Estimated by a model fitted to DFT

C, +3 state of interstitially diffusing Co, diamond-cubic; ML-estimated HSE06; activation energy for migration: 1.93 eV
zinc-blende CdTe, Ge on interstitial sites carrying total charge +4; ML-predicted r2SCAN; energy barrier for diffusion (excluding formation): 1.26 eV
GaSb (F-43m), vacancy-mediated W_Ga (V_Ga partner) in charge state 0, zinc-blende; ML-estimated HSE06; migration energy: 2.08 eV
BAs (F-43m), migration of interstitial I, zinc-blende, charge +1; ML-r2SCAN; rate-limiting migration barrier: 2 eV
alpha-quartz SiO2 (P3221), nearest-neighbour configuration of substitutional Br on the O site and C at a site normally held by O; estimated HSE06; pair binding energy at total charge -1: 3.86 eV
wurtzite GaN, As substituting for N and the Cu_i defect on neighbouring sites; ML-predicted HSE06; binding energy (positive if they attract) (As_N(0) + Cu_i(+1) → As_N–Cu_i(+1)): 0.33 eV
crystalline InGaZnO4, with Ga and Zn ordered in rows, complex of hafnium on the zinc site and interstitial indium; ML-predicted HSE06 (remark: shallow levels aren't counted); thermodynamic charge transition level (+2/+1) from the valence band: 2.76 eV
ZnSe (F-43m), Zr_Zn bound to a nearest-neighbour Zn vacancy with charge -2, zinc-blende; estimated r2SCAN; long-range migration barrier: 1.65 eV
MgO (Fm-3m), vacancy-mediated As diffusion, rock-salt, on O's site, paired with a vacancy of O, charge -1; ML-r2SCAN; hopping barrier for long-range diffusion: 4.79 eV
orthorhombic Si2N2O, one Ag atom in place of a host Si atom directly beside the N monovacancy; surrogate HSE06; pair binding energy at total charge -1: 4.36 eV
α-Al2O3, extra, interstitial Cu atom beside Zr at an Al site; surrogate HSE06; binding energy in the neutral charge state: 2.14 eV
monoclinic ZrO2 (P21/c), substitutional Sr on the Zr site directly beside As at a site normally held by Zr; ML-estimated HSE06 (remark: shallow levels aren't counted); transition level above valence band (+1/-1): 1.27 eV
monoclinic HfO2 (P21/c), Cd substituting for Hf in the first coordination shell of Lu on the Hf sublattice; ML-predicted HSE06; association energy for Cd_Hf(0) + Lu_Hf(-1) → Cd_Hf–Lu_Hf(-1): 0.48 eV
Au (Fm-3m), Re_Au with a neighbouring V_Au, fcc; surrogate r2SCAN; migration barrier: 1.37 eV
2H-WS2 (P63/mmc), Cu_i-Na_i pair; ML-HSE06 (remark: shallow levels aren't counted); transition level above valence band (+1/0): 0.87 eV
wurtzite ZnO (P63mc), Be_Zn substitution paired with an indium atom occupying a zinc site; ML-estimated HSE06; binding energy (positive if they attract) (Be_Zn(0) + In_Zn(+1) → Be_Zn–In_Zn(+1)): 0.09 eV
4H-SiC (P63mc), nearest-neighbor pair of O in place of one C atom and Cu substituting for C; ML-HSE06 (remark: shallow levels aren't counted); 0/-1 thermodynamic level below the CBM: 1.24 eV
rutile TiO2, interstitial H next to interstitial Ni; ML-HSE06; complex binding energy, H_i(+1) + Ni_i(0) → H_i–Ni_i(+1): 0.19 eV
In0.5Ga0.5As, with In and Ga in alternate (001) planes (the real alloy is mostly random), Li on In's site next to a vacancy of As; ML-estimated HSE06; fixed-charge binding energy (q = +1): 0.98 eV
CaF2 (Fm-3m), Si atom occupying a Ca site next to a Cu atom at an interstitial site; surrogate HSE06; binding energy of the pair in charge state +3: 0.19 eV
TiN, Zr on the N site paired with a N vacancy, rock-salt; ML-r2SCAN; migration barrier: 3.63 eV
hexagonal La2O3, C_La substitutional defect as a nearest neighbour of As substituting for O; estimated HSE06; binding energy when E_F lies at mid-gap: 2.34 eV
2H-WSe2 (P63/mmc), Ti_W-H_i pair; ML-estimated HSE06; binding energy (positive if they attract) (Fermi level at mid-gap): 1.05 eV
BeO, W substituting Be and migrating via a Be vacancy [-2], wurtzite; estimated r2SCAN; migration barrier: 2.51 eV